Estimates, from a fitted model

# ML-estimated band gap [eV]; ML-estimated thermal conductivity [W/(cm K)]; ML-estimated enthalpy of formation from the elements [eV/atom]; ML-estimated optical dielectric constant; ML-estimated Debye temperature [kelvin]
Cu$_{2}$W$_{3}$O$_{8}$ | 0.98 0.0362 -1.74 8.0 380
Cd$_{4}$MnCI$_{2}$N$_{4}$ | 2.37 0.0171 -0.20 5.1 189
P2/c NaFe$_{0.97}$Ga$_{0.03}$W$_{2}$O$_{8}$ | 2.27 0.0290 -2.13 4.8 374
Ca$_{0.7}$Sr$_{0.3}$Bi$_{2}$O$_{4}$ | 2.97 0.0128 -1.82 4.8 227
CaSn(GeO$_{3}$)$_{3}$ | 4.73 0.0313 -2.20 3.0 437
Mg$_{2.7}$Zn$_{0.3}$P$_{2}$ | 1.94 0.0341 -0.78 7.3 449
N$_{0.08}$C$_{0.92}$ | 2.10 0.68 0.06 5.9 955
K$_{3}$In$_{0.3}$Ga$_{2.7}$Ge$_{7}$S$_{20}$ | 3.19 0.0107 -0.79 4.8 249